Estimated by a model fitted to DFT

formula & case & functional & remark & result \\
\hline
SiGe, ordered as zinc blende (the real alloy is random) & complex of In at a site normally held by Si and Ga occupying one Si site at nearest-neighbour separation & ML-estimated HSE06 & - & reaction energy gain for Ga_Si(-1) + In_Si(-1) + h⁺ → Ga_Si–In_Si(-1) -0.08 eV \\
cubic BN & Nb substituting for B as a nearest neighbour of O on the N sublattice & estimated HSE06 & shallow levels aren't counted & ε(+2/+1) above the valence band maximum 2.39 eV \\